Surrogate-model predictions

orthorhombic Co2Si(101)/monoclinic Y2Si2O7(010) stack
functional: surrogate r2SCAN+rVV10
remark: this method failed a lab check: work of separation
work of separation: 1.8 J/m^2

cubic NbC(100)/cubic Laves phase YPt2(110) stack
functional: surrogate r2SCAN+rVV10
work of separation: 2.7 J/m^2

orthorhombic Pt2Ge3(201)/hexagonal SrPd5(10-10) stack
functional: surrogate r2SCAN+rVV10
work of separation: 3.3 J/m^2

Fm-3m Al(100) on Cmcm BaZnOS(010)
functional: surrogate r2SCAN+rVV10
remark: this method failed a lab check: work of separation
work of separation: 0.5 J/m^2

tetragonal FePt(101)/rhombohedral CaCN2(01-12) stack
functional: surrogate r2SCAN+rVV10
remark: this method failed a lab check: work of separation
work of separation: 0.7 J/m^2

trigonal Co2AlSi2(01-11)/trigonal Ag2F(01-11) stack
functional: surrogate r2SCAN+rVV10
work of separation: 2 J/m^2

Fdd2 PdF4(110) on R-3m AgScO2(0001)
functional: surrogate r2SCAN+rVV10
work of separation: 1.7 J/m^2

α-Al(110)/cubic ScF3(100) stack
functional: surrogate r2SCAN+rVV10
remark: this method failed a lab check: work of separation
work of separation: 0.7 J/m^2

cubic NiAl(110)/trigonal GeO2(10-11) stack
functional: surrogate r2SCAN+rVV10
remark: this method failed a lab check: work of separation
work of separation: 1.9 J/m^2

orthorhombic YSi(001)/hexagonal Zr(0001) stack
functional: surrogate r2SCAN+rVV10
work of separation: 2.7 J/m^2

tetragonal SnF4(001)/orthorhombic In4Se3(010) stack
functional: surrogate r2SCAN+rVV10
work of separation: 0.3 J/m^2

orthorhombic SrSnO3(010)/cubic CdS(100) stack
functional: surrogate r2SCAN+rVV10
work of separation: 1.4 J/m^2

Fm-3m SrF2(111) on I4/mcm TlInSe2(100)
functional: surrogate r2SCAN+rVV10
work of separation: 0.2 J/m^2

Ibam V6Si5(011) on I41/amd Sn(101)
functional: surrogate r2SCAN+rVV10
work of separation: 2.1 J/m^2

monoclinic GdNbO4(110)/loellingite FeAs2(001) stack
functional: surrogate r2SCAN+rVV10
work of separation: 1.2 J/m^2

α-Ti3AlC2(0001)/tetragonal MnIr(110) stack
functional: surrogate r2SCAN+rVV10
work of separation: 5 J/m^2

cubic LaPt2(110)/orthorhombic TlF(100) stack
functional: surrogate r2SCAN+rVV10
remark: this method failed a lab check: work of separation
work of separation: 1.1 J/m^2

hexagonal NiSb(10-11)/orthorhombic PtGe2(101) stack
functional: surrogate r2SCAN+rVV10
work of separation: 2.3 J/m^2

C2/c Cu6Sn5(001) on R-3c Zr3O(10-11)
functional: surrogate r2SCAN+rVV10
work of separation: 2.9 J/m^2

orthorhombic ZrSi(111)/tetragonal Fe2B(101) stack
functional: surrogate r2SCAN+rVV10
work of separation: 3.3 J/m^2

β-Ta2N(10-10)/CsCl-type SmRh(110) stack
functional: surrogate r2SCAN+rVV10
work of separation: 3.3 J/m^2

Ca(001) on top of rock salt-structured NbN(001)
functional: surrogate r2SCAN+rVV10
remark: this method has passed no lab check, and failed one on pairs that react
work of separation: 1.4 J/m^2

tetragonal InBi(001)/NaCl-type LaBi(100) stack
functional: surrogate r2SCAN+rVV10
work of separation: 0.6 J/m^2

cubic BAs(111)B/hexagonal InN(0001)A stack
functional: surrogate r2SCAN+rVV10
work of separation: 4.1 J/m^2